Predictions of a model fitted to DFT for possibly hypothetical materials

We ran ML-r²SCAN on the (10-13) surface of ScFe2Rh3 (P-3m1) and found that its E_vac − EF is 4.15 eV.

When diffusion of interstitial Ba in Sn2Ba5As6 (Pbam, orthorhombic) (ion charge: 2, path: the easiest) is calculated with ML-r2SCAN+rVV10 on a learned potential's paths, the migration barrier is 0.77 eV.

We ran ML-r2SCAN with HSE06 band edges on YCu2 on Si(111) (remark: this method failed a lab check) and found that its n-type Schottky barrier is 0.30 eV.

When C on N's site in Sc2WN4 (Imma) is calculated with ML-r2SCAN with HSE06 band edges (remark: further charges may be stable), the donor level (+/0) above Ev is 0.61 eV.